Machine-learning estimates, not calculations

CrO2(101) [P42/mnm] on top of FePt(001) [P4/mmm] / ML-predicted r2SCAN+rVV10 / work of separation: 3.15 J/m²
ZnGa2O4(100) [Fd-3m] on top of ZrCoBi(100) [F-43m] / ML-predicted r2SCAN+rVV10 / work of separation: 2.36 J/m²
Tc(10-11) [P63/mmc] on top of IrSi(011) [Pnma] / ML-predicted r2SCAN+rVV10 / work of separation: 4.22 J/m²
MgPd(110) [Pm-3m] on top of BN(0001) [P63/mmc] / ML-predicted r2SCAN+rVV10 (remark: this method failed a lab check: work of separation) / work of separation: 0.37 J/m²
P213 CoSi(100) on I4/mcm W5Si3(100) / ML-predicted r2SCAN+rVV10 / work of separation: 2.93 J/m²
Pd3Sn(110) [Pm-3m] on top of Cu6Sn5(100) [C2/c] / ML-predicted r2SCAN+rVV10 / work of separation: 2.75 J/m²
SrPd2(110) [Fd-3m] on top of Cu3TaSe4(100) [P-43m] / ML-predicted r2SCAN+rVV10 (remark: this method failed a lab check: work of separation) / work of separation: 1.6 J/m²
PtSb(10-10) [P63/mmc] on top of MoSe2(0001) [P63/mmc] / ML-predicted r2SCAN+rVV10 (remark: this method failed a lab check: work of separation) / work of separation: 0.34 J/m²